Estimates, from a fitted model

Using sodium antimonide (Na₀.₈₆Sb₀.₁₄) (Fm3̄m)? Its ML-estimated hardness is 0.84 GPa. Using Hf₀.₀₉Ta₀.₉₁ intermetallic? Its ML-estimated Debye temperature is 247 K.